{"formula": "amorphous Zn66Ga15Al10As9 oxide", "xc": "ML-r2SCAN+rVV10", "remark": "a learned potential made the glass", "modulus of elasticity in tension [GPa]": 93}
{"formula": "Ga4Ir7Ge6", "sg": "Im-3m", "case": "(111) surface", "xc": "ML-RPBE", "E_ads(O) from RPBE [eV]": 0.59}
{"formula": "YMg₂S₆", "sg": "C2/c, no. 15", "xc": "ML-DD-r2SCANH with spin-orbit coupling", "predicted E_gap [eV]": 2.90}
{"formula": "La in Al at 650 K", "xc": "ML-r2SCAN", "ΔG_seg (bulk → GB) [eV]": -1.80}
{"formula": "monolayer PtSe2 on Cr(110)", "xc": "ML-r2SCAN+rVV10 with HSE06 band edges", "remark": "this method failed a lab check", "barrier height ΦBn [eV]": 1.24}
{"formula": "MoCu4Rh", "sg": "R-3m", "xc": "ML-r2SCAN", "plasma frequency [eV]": 4.91}
{"formula": "Sc₅InSe₄", "sg": "I4/m, no. 87", "xc": "ML-HSE06", "predicted E_gap [eV]": 0.00}
{"formula": "Ca₃ScPt₄", "sg": "P4/mmm, no. 123", "xc": "ML-r2SCAN", "formation energy [eV per atom]": -1.03}
{"formula": "RhIn₆", "sg": "P4/mmm, no. 123", "xc": "ML-r2SCAN", "plasma frequency [eV]": 5.97}
{"formula": "InAlN₂ (0001) surface", "sg": "P3m1, no. 156", "case": "from the bulk band edges", "xc": "ML-HSE06", "IP [eV]": 5.36}
{"formula": "CaTiN₂ (102) surface", "sg": "Pbca, no. 61", "xc": "ML-r2SCAN", "IP [eV]": 3.30}
{"formula": "amorphous ZrO₂ with a Co₃Tc metal gate", "xc": "ML-r2SCAN", "remark": "a learned potential made the glass; this method failed a lab check", "effective workfunction Φ_eff [eV]": 4.38}